Estimates, from a fitted model

ML-estimated Debye temperature [K]:
SnI 131
LuMnZn 259
Ca$_{2}$In$_{1.4}$Ag$_{5.6}$ 199
Y$_{3}$Hf$_{3}$Re$_{7}$Pt$_{4}$ 240
FeSe$_{0.9148}$Te$_{0.0481}$ 209
CrTa4Te8 179
YAlCu$_{4}$ 354
Hf2NiTe4 190
HfSiS$_{4}$ 290
Bi$_{2}$Rh$_{3.15}$As$_{0.35}$S$_{2}$ 214
SrP$_{2}$Pd$_{6}$ 242
Re$_{2}$Sn$_{3}$W$_{3}$ 276
Pm$_{0.3}$Sm$_{0.7}$ 161
Dy$_{0.9}$Ce$_{0.1}$ 162
Li2Pt3Ge 253
Zr5Sn0.8Al3.2 359
Cr$_{0.19}$Mn$_{0.81}$P 569
Ba0.85Ga11.9Fe0.1Co4 (Im-3) 343
BaFe2As0.15P1.85 391
Al$_{0.99}$Au$_{0.01}$N 922
Ba$_{6}$Al$_{2}$ZnSnAs$_{8}$ 232
V$_{0.95}$Zr$_{0.05}$ 361
CsZn0.75Cd0.25AsSe3 151
FeCo$_{2}$Ag$_{3}$O$_{6}$ 344